Within ML-r2SCAN with HSE06 band edges, N on O's site in BaMoO3(SeO3) [P21/c] (remark: further charges may be stable) is found to have an ε(+/0) − E_v of 1.9 eV.

An O vacancy defect (Vac_O) in Li3Ca2SbO6 [C2/m] was studied in ML-r2SCAN with HSE06 band edges (remark: further charges may be stable), where its ε(+/0) − E_v equals 2.7 eV.

A N dopant on an O site (N_O) in ordered Mg0.75Zn0.25O [P4/mmm] was studied in ML-HSE06 (remark: further charges may be stable), where its ε(+/0) − E_v equals 0.6 eV.

Ta vacancy in KTa3O8 [Cmcm] was studied in ML-r2SCAN with HSE06 band edges (remark: further charges may be stable), where its ε(+/0) − E_v equals 0.9 eV.

Pr on Sr's site in SrGaAlS4 [P4/nbm] was studied in ML-r2SCAN with HSE06 band edges (remark: further charges may be stable; 4f levels left out), where its ε(+/0) − E_v equals 3.2 eV.

Interstitial S in Zn2SSe [R3m] was studied in ML-HSE06 (remark: further charges may be stable), where its ε(+/0) − E_v equals 0.3 eV.

Br on O's site in CaAu2O4 [I41/a] was studied in ML-HSE06 (remark: further charges may be stable), where its ε(+/0) − E_v equals 2.6 eV.

Within ML-r2SCAN with HSE06 band edges, Mo on the Y site (Mo_Y) in Y2Mo3O12 [Pbcn] (remark: further charges may be stable) is found to have an ε(+/0) − E_v of 3.3 eV.

Hg on the Se site (Hg_Se) in HgBe2Se3 [Fdd2] was studied in ML-HSE06 (remark: further charges may be stable), where its ε(+/0) − E_v equals 1.6 eV.

A Mo dopant on a Ta site (Mo_Ta) in Sr2YTaO6 [C2/m] was studied in ML-r2SCAN with HSE06 band edges (remark: further charges may be stable), where its ε(+/0) − E_v equals 3.6 eV.

Within ML-r2SCAN with HSE06 band edges, Mo on Hf's site in Hf2(CN2)N2 [P-3m1] (remark: further charges may be stable) is found to have an ε(+/0) − E_v of 2.0 eV.

Within ML-r2SCAN with HSE06 band edges, Ga on the Na site (Ga_Na) in Na2GaFeO4 [P-3m1] (remark: further charges may be stable) is found to have an ε(+/0) − E_v of 2.8 eV.